Predictions of a model fitted to DFT (not first-principles results):

crystal  symmetry  system  theory  remark  result
Y (0001)/GaSe monolayer  -  -  ML-r2SCAN+rVV10 with HSE06 band edges  this method failed a lab check  n-type Schottky barrier height 1.60 eV
Fm-3m ZrO2(110) on I-42d AgInTe2(110)  -  -  ML-r2SCAN+rVV10  this method failed a lab check  work per unit area to separate the interface into two free surfaces 0.66 J/m2
Cu2NiMnO4 (copper nickel manganese oxide)  P-31m, No. 162  -  ML-r2SCAN+U  without LO-TO splitting  highest optical phonon frequency at Γ 664 1/cm
amorphous Al0.86Hf0.14O0.992N0.386  -  -  ML-r2SCAN with HSE06's shift  a learned potential made the glass; this method failed a lab check  predicted Tauc bandgap Eg 4.55 eV
Mn4ScO (manganese scandium oxide)  Imma, No. 74  -  ML-r²SCAN  -  Drude plasma frequency calculated with r2SCAN 2.25 eV
amorphous Si0.68Mg0.16Y0.16O1.071N0.459  -  -  ML-r²SCAN  a learned potential made the glass  predicted electronic band gap taking tail states into account 3.61 eV
Hf3Cu2In4  C2/m  -  ML-r²SCAN  -  unscreened plasma frequency 3.35 eV
intermetallic Er2BeGa  P4/mmm, No. 123  (1 1 1) facet  ML-r²SCAN  -  WF 3.51 eV
P213 CoSi(110) on Immm Rb2PtS2(011)  -  -  ML-r2SCAN+rVV10  this method failed a lab check  work per unit area to separate the interface into two free surfaces 0.62 J/m2
Ca3LaP3  P213  P vacancy  ML-DD-RSH-CAM  further charges may be stable  (−/0) acceptor level above the valence band 1.82 eV
Ca5Au2 contact on InP (100)  -  -  ML-r²SCAN  -  interfacial energy per unit area (γ_int) -1.35 J/m2
K7O2Br3  Pmc21, No. 26  -  ML-r2SCAN+rVV10  -  rigidity modulus 9.7 GPa
Cs2LiInAs2 (cesium lithium indium arsenide)  P21/m, No. 11  -  ML-r2SCAN+rVV10  -  CBM effective mass 0.201 mₑ
InAl3Sb4 (indium aluminum antimonide)  I-42m, No. 121  -  ML-r2SCAN+rVV10  -  incompressibility 55 GPa
HfMo2 contact on Si (100), with segregated As  -  -  ML-r2SCAN with HSE06 band edges  this method failed a lab check  n-type Schottky barrier height 0.30 eV
ZrZn on O-terminated diamond(001)  -  -  ML-r2SCAN with HSE06 band edges  this method failed a lab check  n-type Schottky barrier height 3.26 eV
Sc6UN8 (scandium uranium nitride)  Fm-3m, No. 225  (3 1 1) facet  ML-r²SCAN  -  E_surf 1.89 J/m2
amorphous As20Sb12S68 (at.%)  -  -  ML-r2SCAN+rVV10  a learned potential made the glass  E_form -0.06 eV/atom
BaRaSr6O8 (barium radium strontium oxide)  Pm-3m, No. 221  -  ML-r2SCANh  -  electronic contribution to the dielectric constant 3.46
intermetallic ThZn4Pb2  P42/mnm, No. 136  -  ML-r²SCAN  -  enthalpy of formation -0.12 eV/atom
intermetallic Mn2Be17  P-6m2, No. 187  (11-22) facet  ML-r²SCAN  -  WF 4.63 eV
amorphous SiMgTiOx (Si:Mg:Ti = 91:5:4)  -  -  ML-r²SCAN  a learned potential made the glass  E_form -2.92 eV/atom
FeP2 (010)/SrMg2Sb2 (10-11) interface, fit 2  -  -  ML-r2SCAN+rVV10 with HSE06 band edges  -  Ev(film) - Ev(substrate) -0.91 eV
intermetallic Sc3In  P63/mmc, No. 194  -  ML-PBEsol  -  resistivity ρ at 300 K 52 μΩ cm